# Values estimated by a neural network for possibly hypothetical materials (not first-principles results)

formula & symmetry & method & result \\
\hline
BaSc2I8 & C2, #5 & ML-r2SCAN & frequency of the highest polar LO mode 268 1/cm \\
K2BaCeTe4 & I-42m, #121 & ML-r2SCAN & E_coh 3.6 eV atom⁻¹ \\